Estimated by a model fitted to DFT

formula, theory, remark, work of separation [J/m^2]
hexagonal Ru(10-11)/cubic AcH2(111) interface, ML-r2SCAN+rVV10, -, 3
cubic TmAu(110)/tetragonal HfH2(101) interface, ML-r2SCAN+rVV10, -, 2
orthorhombic AlGaN2(100) [wurtzite (11-20)]/wurtzite-derived Zn2PN3(100) interface, ML-r2SCAN+rVV10, -, 4.2
I-42d AgAlTe2(101) on Pm-3m Na3OCl(110), ML-r2SCAN+rVV10, -, 0.5
P63/mmc Zr(10-10) on R-3m SrZrN2(10-14), ML-r2SCAN+rVV10, this method failed a lab check: work of separation, 2
tetragonal Pd4Se(001)/orthorhombic CuSe2(010) interface, ML-r2SCAN+rVV10, -, 2.1
δ-TaNi3(010)/tetragonal TaTe4(100) interface, ML-r2SCAN+rVV10, -, 2.3
3C-Ag(100)/layered hexagonal MgMoN2(0001) interface, ML-r2SCAN+rVV10, this method failed a lab check: work of separation, 1.8
P4/nmm ZrSiS(001) on Fm-3m ScSe(100), ML-r2SCAN+rVV10, -, 0.8
Pm-3m KMgF3(110) on Cmc21 Sr2Nb2O7(010), ML-r2SCAN+rVV10, -, 0.8
Fm-3m DyH2(111) on P21/m Ir4Si5(100), ML-r2SCAN+rVV10, -, 2.4
tetragonal Ba2Nb5O9(001)/rock-salt NbN(100) interface, ML-r2SCAN+rVV10, -, 1.3
ζ-Fe2N-type V2C(110)/t-ZrO2(100) interface, ML-r2SCAN+rVV10, this method failed a lab check: work of separation, 3.3
P42/mnm MoO2(001) on R-3 BaSnF6(01-12), ML-r2SCAN+rVV10, this method failed a lab check: work of separation, 0.8
D019 Ti3Al(0001)/cubic TaIr3(111) interface, ML-r2SCAN+rVV10, -, 5.8
cubic AcH2(111)/hexagonal close-packed Lu(10-10) interface, ML-r2SCAN+rVV10, -, 1.7
fcc Cu(111)/cubic Si(110) interface, ML-r2SCAN+rVV10, this method failed a lab check: work of separation, 2.9
cubic CeO2(111)/monoclinic Zn2V2O7(110) interface, ML-r2SCAN+rVV10, -, 1.2
I4/mcm Mo5Si3(100) on Fm-3m Pd(111), ML-r2SCAN+rVV10, -, 4.6
Pm-3m Cu3Au(111) on Im-3m Mo(111), ML-r2SCAN+rVV10, -, 3.5
hexagonal Co(0001)/orthorhombic Ag2O3(010) interface, ML-r2SCAN+rVV10, this method failed a lab check: work of separation, 5.6
CsCl-type YAg(110)/orthorhombic Rb2ZnCl4(010) interface, ML-r2SCAN+rVV10, this method failed a lab check: work of separation, 0.5
rhombohedral LiCoO2(10-14)/rhombohedral RbLuS2(0001) interface, ML-r2SCAN+rVV10, -, 0.3
Imma BaAg2(011) on R-3c Zr3O(11-23), ML-r2SCAN+rVV10, -, 1.9